Estimated by a model fitted to DFT

- P-6m2 TaN(10-10) on Fm-3m SrF2(111): ML-predicted r2SCAN+rVV10 (remark: this method failed a lab check: work of separation) work of separation (WoS) 0.47 J/m^2
- orthorhombic SrZrO$_{3}$(101)/tetragonal BaTiO$_{3}$(100): ML-predicted r2SCAN+rVV10 work of separation (WoS) 3.1 J/m^2
- MgCu$_{2}$(110)/Ag(110): ML-predicted r2SCAN+rVV10 work of separation (WoS) 2.8 J/m^2
- Zn(0001)/In$_{2}$O$_{3}$(11$\bar{2}$0) (corundum type): ML-predicted r2SCAN+rVV10 (remark: this method failed a lab check: a work of adhesion's change between two substrates) interfacial cleavage energy 0.93 J/m^2
- Mo(111)/PdAs$_{2}$(111): ML-predicted r2SCAN+rVV10 work of separation (WoS) 3.83 J/m^2
- VIr$_{3}$(111)/AlN(0001)A: ML-predicted r2SCAN+rVV10 (remark: this method failed a lab check: work of separation) work of separation (WoS) 3.21 J/m^2
- Nb(110)/Ca$_{2}$SiO$_{4}$(010): ML-predicted r2SCAN+rVV10 (remark: this method failed a lab check: work of separation) work of separation (WoS) 1.16 J/m^2
- MoSi$_{2}$(001)/In$_{2}$Ge$_{2}$O$_{7}$(110): ML-predicted r2SCAN+rVV10 (remark: this method failed a lab check: work of separation) work of separation (WoS) 2.18 J/m^2
- Pm-3m Sc3InN(100) on R-3m Ti8C5(0001): ML-predicted r2SCAN+rVV10 work of separation (WoS) 3.49 J/m^2
- Al(111)/ζ-Fe2N-structured Mo$_{2}$C(111): ML-predicted r2SCAN+rVV10 (remark: this method has passed no lab check, and failed one on pairs that react) interfacial cleavage energy 3.28 J/m^2
- Li$_{2}$Te(111)/Cu$_{2}$CdSnS$_{4}$(001): ML-predicted r2SCAN+rVV10 work of separation (WoS) 0.45 J/m^2
- P-6m2 LiPd(10-10) on R-3m Y2C(0001): ML-predicted r2SCAN+rVV10 work of separation (WoS) 3.13 J/m^2
- Nb$_{2}$B$_{3}$(111)/α-W(100): ML-predicted r2SCAN+rVV10 work of separation (WoS) 5.07 J/m^2
- Co$_{2}$B(101)/ZrTe$_{3}$(001): ML-predicted r2SCAN+rVV10 work of separation (WoS) 1.58 J/m^2
- Pmmn TaNi3(001) on P4/mbm RbAlF4(100): ML-predicted r2SCAN+rVV10 (remark: this method failed a lab check: work of separation) work of separation (WoS) 0.49 J/m^2
- Pm-3m NdCd(100) on Cmcm Zr3AlN(021): ML-predicted r2SCAN+rVV10 work of separation (WoS) 2.67 J/m^2
- Ce(001) on N-ended Ti3AlN(111) (antiperovskite structure): ML-predicted r2SCAN+rVV10 (remark: this method has passed no lab check, and failed one on pairs that react) interfacial cleavage energy 2.99 J/m^2
- Pm-3m LaZn(100) on Im-3m W(111): ML-predicted r2SCAN+rVV10 work of separation (WoS) 3.94 J/m^2
- VN(100)/Cr$_{2}$AlC(10$\bar{1}$0): ML-predicted r2SCAN+rVV10 work of separation (WoS) 1.59 J/m^2
- V(111)/Nb$_{5}$Ge$_{3}$(211): ML-predicted r2SCAN+rVV10 work of separation (WoS) 4.27 J/m^2
- HfTe$_{2}$(0001)/TiB$_{2}$(0001): ML-predicted r2SCAN+rVV10 work of separation (WoS) 1.98 J/m^2
- P63/mmc Mg(0001) on I-42m Cu2ZnGeSe4(101): ML-predicted r2SCAN+rVV10 (remark: this method failed a lab check: work of separation) work of separation (WoS) 1.39 J/m^2
- Co$_{2}$FeAl(100)/CaSe(100): ML-predicted r2SCAN+rVV10 (remark: this method failed a lab check: work of separation) work of separation (WoS) 1.48 J/m^2
- AlGaAs$_{2}$(100) [zincblende (110)]/BeTe(110): ML-predicted r2SCAN+rVV10 work of separation (WoS) 1.55 J/m^2
- CuAu$_{3}$(100)/CoAl$_{2}$O$_{4}$(100): ML-predicted r2SCAN+rVV10 (remark: this method failed a lab check: work of separation) work of separation (WoS) 1.85 J/m^2
- Nb$_{2}$AlC(0001)/TaNi$_{2}$(110): ML-predicted r2SCAN+rVV10 work of separation (WoS) 5.23 J/m^2
- HoHg(111)/NiSi$_{2}$(111): ML-predicted r2SCAN+rVV10 work of separation (WoS) 2.64 J/m^2
- Pt(111)/Ir$_{3}$Ge$_{7}$(110): ML-predicted r2SCAN+rVV10 work of separation (WoS) 3.48 J/m^2
- P63/mmc Ti(0001) on P21/c Sr2B2O5(001): ML-predicted r2SCAN+rVV10 (remark: this method failed a lab check: work of separation) work of separation (WoS) 1.42 J/m^2
- LaRu$_{2}$(111)/LaMg(100): ML-predicted r2SCAN+rVV10 work of separation (WoS) 2.58 J/m^2
- Co$_{2}$FeAl(111)/Mo$_{3}$Si(100): ML-predicted r2SCAN+rVV10 work of separation (WoS) 4.69 J/m^2
- ZrW$_{2}$(100)/In$_{4}$Se$_{3}$(010): ML-predicted r2SCAN+rVV10 (remark: this method failed a lab check: work of separation) work of separation (WoS) 1.96 J/m^2